# Surrogate-model predictions

| crystal | method | remark | formation energy per atom (ΔE_f) [eV per atom] |
|---|---|---|---|
| Si-Al-O-N glass (cation ratio Si:Al = 92:8, N/(N+O) = 0.06) | ML-r2SCAN meta-GGA | a learned potential made the glass | -2.78 |
| aluminum lanthanum scandium oxide glass (La/(Al+La+Sc) = 0.4, Sc/(Al+La+Sc) = 0.2) | ML-r2SCAN meta-GGA | a learned potential made the glass | -3.44 |
| Al0.57Si0.34Y0.09Ox glass | ML-r2SCAN meta-GGA | a learned potential made the glass | -3.11 |
| Si0.46Mg0.45Sr0.09Ox glass | ML-r2SCAN meta-GGA | a learned potential made the glass | -2.98 |